Estimates for ideal, clean interfaces

palmierite-type Ba3P2O8(0001)/monoclinic nickel phosphorus trisulfide (001) by surrogate r2SCAN+rVV10 → work per unit area to separate the interface into two free surfaces 0.37 J/m2
scandium(0001)/zirconium carbide (110) (rock salt structure) by surrogate r2SCAN+rVV10 (remark: this method has passed no lab check, and failed one on pairs that react) → reversible work per unit area to separate the interface into two free surfaces 4.24 J/m2
orthorhombic AlGaN2(010) [wurtzite (10-10)]/monoclinic zinc metasilicate (110) by surrogate r2SCAN+rVV10 → work per unit area to separate the interface into two free surfaces 0.96 J/m2
P6/mmm YCu5(0001) on R-3m SnSb2Te4(0001) by surrogate r2SCAN+rVV10 (remark: this method failed a lab check: work of separation) → work per unit area to separate the interface into two free surfaces 1.47 J/m2
copper(111)/lead fluoride (111) (fluorite structure) by surrogate r2SCAN+rVV10 (remark: this method failed a lab check: a work of adhesion's change between two substrates) → reversible work per unit area to separate the interface into two free surfaces 0.69 J/m2
monoclinic tantalum diarsenide (10-1)/cubic carbon(111) by surrogate r2SCAN+rVV10 (remark: this method failed a lab check: work of separation) → work per unit area to separate the interface into two free surfaces 2.93 J/m2
trigonal Ti3O(0001)/tetragonal CuAu(101) by surrogate r2SCAN+rVV10 → work per unit area to separate the interface into two free surfaces 4.08 J/m2
orthorhombic scandium monosilicide (010)/hexagonal titanium diboride (10-12) by surrogate r2SCAN+rVV10 → work per unit area to separate the interface into two free surfaces 2.61 J/m2
cubic barium magnesium tungstate (111)/palmierite-type barium orthovanadate (0001) by surrogate r2SCAN+rVV10 → work per unit area to separate the interface into two free surfaces 1.66 J/m2
hexagonal titanium diboride (10-11)/cubic BaMoO3(100) by surrogate r2SCAN+rVV10 → work per unit area to separate the interface into two free surfaces 2.87 J/m2
orthorhombic barium hydride (001)/β-NaN3(11-20) by surrogate r2SCAN+rVV10 → work per unit area to separate the interface into two free surfaces 0.46 J/m2
Be(0001) on Si-ended Ti3SiC2(0001) (312 MAX structure) by surrogate r2SCAN+rVV10 (remark: this method has passed no lab check, and failed one on pairs that react) → reversible work per unit area to separate the interface into two free surfaces 2.56 J/m2
tetragonal zirconium dihydride (101)/orthorhombic disilicon dinitride oxide (010) by surrogate r2SCAN+rVV10 (remark: this method failed a lab check: work of separation) → work per unit area to separate the interface into two free surfaces 1.94 J/m2
P42/mnm RuO2(100) on Pm-3m SrTiO3(110) by surrogate r2SCAN+rVV10 (remark: this method failed a lab check: work of separation) → work per unit area to separate the interface into two free surfaces 1.87 J/m2
cubic cobalt monosilicide (110)/hexagonal ruthenium(10-10) by surrogate r2SCAN+rVV10 → work per unit area to separate the interface into two free surfaces 4.49 J/m2
Pm-3m LaPd3(110) on Fm-3m HoTe(100) by surrogate r2SCAN+rVV10 → work per unit area to separate the interface into two free surfaces 2.16 J/m2